Estimates for ideal, clean interfaces

Task: estimate the ML-r²SCAN+rVV10 result for LaSn3(110) covered by ZrN(100).
Answer: work of separation 1.4 J/m²

Q: What does ML-r²SCAN+rVV10 give for HoRh(110) covered by fcc Co(100)?
A: The work of separation is 3.4 J/m².

Task: estimate the ML-r²SCAN+rVV10 result for Sc2Te3(001) covered by CuAu(001) (remark: this method failed a lab check: work of separation).
Answer: work of separation 1.5 J/m²

Q: What does ML-r²SCAN+rVV10 give for Mg(0001) bonded to CuAl2-structured W2B(101) (remark: this method has passed no lab check, and failed one on pairs that react)?
A: The work of separation is 2.8 J/m².